# Neural-network predictions for materials that may not exist (not first-principles results)

Calculations on the PdAs₂(100)/PdCoO₂(0001) interface with ML-r2SCAN+rVV10 (remark: this method failed a lab check) yield a work of separation of 3.5 J/m².